Learned estimates of DFT results for possibly hypothetical materials.

- F6RhSc (R-3): ML-hybrid DFT (HSE06) predicted energy gap 4.3 eV
- O6ScTa3 (P6322): ML-DFT (r2SCAN) incompressibility 194 GPa
- Cu2Se3Zr (C2/m): ML-DFT (r2SCAN) predicted energy gap 0.6 eV
- a-Ge0.27Te0.15Se0.58: ML-r²SCAN+rVV10 (remark: a learned potential made the glass) elastic modulus 15 GPa